Within ML-r2SCAN with HSE06's shift, non-crystalline Al–Ta–Si–O (16.2 at.% Al, 14.1 at.% Ta, 3.4 at.% Si and 66.3 at.% O) (remark: a learned potential made the glass; this method failed a lab check) is found to have an estimated E_Tauc of 4.95 eV.
amorphous Hf64Si20Bi16 oxide was studied in ML-r2SCAN with HSE06's shift (remark: a learned potential made the glass; this method failed a lab check), where its estimated E_Tauc equals 4.53 eV.